Within ML-r²SCAN, a dilute Rh solute in fcc Ga is found to have a solution enthalpy referenced to the pure solute element of -1.3 eV.